These calculated values have been blurred a little, so none is exact

| Crystal | Space group | System | Theory | Remark | Result |
|---|---|---|---|---|---|
| α-quartz SiO2 | - | substitutional boron on the silicon sublattice | approximate HSE06 | - | +1/0 transition level relative to the CBM (downward) 7.6 eV |
| hafnon, HfSiO4 | - | first-neighbour pair formed by a single Ti atom replacing Hf and Y on the Hf sublattice | approximate HSE06 | - | binding energy (positive if they attract) (Fermi level at mid-gap) 0.16 eV |
| HfO2 | Pca21 | C on O's site next to N on O's site | approximate HSE06 | - | binding energy (Fermi level at the conduction band's bottom) -0.5 eV |
| Al2O3 | C2/m | Mn migration by the interstitial mechanism, θ-phase, charge +2, unpaired electrons: 5 | approximate r2SCAN | - | migration barrier (along [0 1 0]) 0.71 eV |
| Hf0.5Zr0.5O2 in hafnia's polar orthorhombic form, with Hf and Zr in alternate (001) planes | - | O vacancy | approximate HSE06 | - | 0/-1 transition level relative to the CBM (downward) 0.22 eV |
| crystalline InGaZnO4, with Ga and Zn ordered in rows | - | Si_Ga-V_Zn pair | approximate HSE06 | the host may rearrange around v_Zn(0) | neutral complex dissociation energy 2.29 eV |
| 4H-SiC | - | substitutional P on the C site next to substitutional Ga on the Si site | approximate HSE06 | at or just beyond a band edge in HSE06 | +1/0 thermodynamic level below the CBM 3.43 eV |
| AlN | - | +3 state of In interstitial, wurtzite | approximate r2SCAN | r2SCAN's barrier changed by +0.38 eV from the smaller supercell to the larger, so it may not be converged in the cell's size; In r2SCAN a form with the displaced host atom further from the guest, or the host further rearranged, lies up to 0.3 eV below the lowest compact form | migration barrier (within the (0 0 1) plane) 2.14 eV |
| β-Ga2O3 | - | Be_Ga-Mg_Ga complex | approximate HSE06 | - | charge-conserving binding energy for Be_Ga(-1) + Mg_Ga(-1) → Be_Ga–Mg_Ga(-2) -0.35 eV |
| monoclinic ZrO2 | P21/c | one Al atom in place of a host Zr atom and the La_Zr substitutional defect side by side | approximate HSE06 | the host may rearrange around Al_Zr–La_Zr(0) | complex binding energy, Al_Zr(0) + La_Zr(0) → Al_Zr–La_Zr(0) 2.46 eV |
| α-Ge | - | Ga on Ge's site next to Ga on Ge's site | approximate HSE06 | - | equilibrium binding energy at mid-gap -0.56 eV |
| wurtzite GaN | - | Fe_Ga substitutional defect immediately neighbouring Sc on the Ga sublattice | approximate HSE06 | - | pair binding energy at total charge 0 0.51 eV |
| B1 MgO | - | Al at a Mg site next to Ti on the Mg site | approximate HSE06 | - | charge-neutral pair binding energy 0.59 eV |
| bixbyite In2O3 | Ia-3 | interstitial F atom in the first coordination shell of the Zn-on-In substitution | approximate HSE06 | Zn_In–F_i can rearrange into a lower defect; F_i can rearrange into a lower defect | binding energy of the pair in charge state -1 0.48 eV |
| C-type Y2O3 | - | Hf_Y-H_i complex | approximate HSE06 | - | binding energy, neutral complex from neutral partners 3.93 eV |
| 2H-MoS2 | P63/mmc | N_S-Se_S pair | approximate HSE06 | - | binding energy (positive if they attract) (N_S(0) + Se_S(0) → N_S–Se_S(0)) 0.21 eV |
| BN | F-43m | C in interstitial configuration [0], zinc-blende | approximate r2SCAN | - | kinetic barrier to long-range diffusion (in all three dimensions) 1.97 eV |
| rutile SnO2 | - | complex of F replacing an O atom and a missing Sn atom | approximate HSE06 | F_O–v_Sn can rearrange into a lower defect; v_Sn can rearrange into a lower defect | complex binding energy for total charge -2 2.56 eV |
| Cu2O | Pn-3m | interstitial As atom in charge state +1, cuprite | approximate r2SCAN | The lowest form's or the saddle's largest moves, in the smaller cell and then in HSE06, add up to over 0.8 Å, so HSE06's value is less sure | activation energy for migration (in all three dimensions) 0.59 eV |
| anatase TiO2 | - | complex of a single H interstitial and a single Y atom replacing Ti at nearest-neighbour separation | approximate HSE06 | - | pair binding energy for a Fermi level at mid-gap -0.13 eV |
| zinc-blende InP | - | In vacancy beside Be in place of one In atom | approximate HSE06 | Be_In–v_In(0) can rearrange into a lower defect; the host may rearrange around Be_In–v_In(0); Be_In–v_In can rearrange into a lower defect; v_In(0) can rearrange into a lower defect; the host may rearrange around v_In(0); v_In can rearrange into a lower defect | binding energy in the neutral charge state 1.95 eV |
| rhombohedral LaAlO3 | - | Mg occupying one Al site paired with the V_La defect at nearest-neighbour distance | approximate HSE06 | - | binding energy of the pair in charge state -4 -0.76 eV |
| zinc-blende CdTe | F-43m | nearest-neighbor pair of Ga on the Cd site and Ag in place of one Cd atom | approximate HSE06 | - | binding energy (positive if they attract) (Fermi level at the valence band's top) 0.11 eV |
| A-La2O3 | - | Ge_La-O_i complex | approximate HSE06 | the host may rearrange around Ge_La–O_i(-3); some electrons of Ge_La–O_i(-5) may be the host's own; the host may rearrange around Ge_La–O_i(-5) | transition level above valence band (-3/-5) 4.3 eV |